ML estimates for materials that may not exist (not first-principles results)

We ran ML-r2SCAN+rVV10 with HSE06 band edges on Sr2NBr(10-14) (R-3m) on a WSe2(0001) (P63/mmc) substrate and found that its valence band step from WSe2 to Sr2NBr is 0.50 eV.
We ran ML-r2SCAN+rVV10 with HSE06 band edges on CdSe(110) (F-43m) on a CaSnO3(10-14) (R-3) substrate and found that its valence band step from CaSnO3 to CdSe is 2.11 eV.
We ran ML-r2SCAN+rVV10 with HSE06 band edges on BaZnO2(10-12) (P3121) on a ZnGeO3(0001) (R-3) substrate and found that its valence band step from ZnGeO3 to BaZnO2 is 1.40 eV.
When GdAlO3(100) (Pnma) on a GeTe(11-20) (R3m) substrate is calculated with ML-r2SCAN+rVV10 with HSE06 band edges (remark: 4f levels left out), the valence band step from GeTe to GdAlO3 is -3.77 eV.
We ran ML-r2SCAN+rVV10 with HSE06 band edges on SiGe(110) (F-43m) on a Ga2AsP(112) (P-4m2) [zincblende (110)] substrate, lattice match 3 and found that its valence band step from Ga2AsP to SiGe is 0.47 eV.
When Cmce BaSiN2(010) on I4mm BaSrTi2O6(100) [perovskite (110)], fit 2 is calculated with ML-r2SCAN+rVV10 with HSE06 band edges, the valence band step from BaSrTi2O6 to BaSiN2 is 2.76 eV.
When Ba2SnO4(001) (I4/mmm) on a La2SiO5(010) (P21/c) substrate is calculated with ML-r2SCAN+rVV10 with HSE06 band edges, the valence band step from La2SiO5 to Ba2SnO4 is 0.73 eV.
We ran ML-r2SCAN+rVV10 with HSE06 band edges on K2PtCl6(100) (Fm-3m) on an Ag2BaSnS4(001) (I222) substrate and found that its valence band step from Ag2BaSnS4 to K2PtCl6 is -2.07 eV.